For comparison, Ba2ZnF6 has an ML-estimated volume per atom of 15.3 Å³.
For comparison, CeCr2Ge2C (P4/mmm) has an ML-estimated volume per atom of 14.2 Å³.